Output of a DFT surrogate for materials that may not exist (not calculations).

Crystal & Method & Remark & Result \\
\hline
SiGe channel with an amorphous GaYO3 dielectric & ML-r²SCAN with hybrid band edges & a learned potential made the glass; this method failed a lab check & conduction band offset (GaYO3 relative to SiGe) 1.09 eV \\
Pt(111) on SiO2(0001) (quartz structure) & ML-r²SCAN+rVV10 with HSE06 band edges & - & n-type barrier height 3.51 eV \\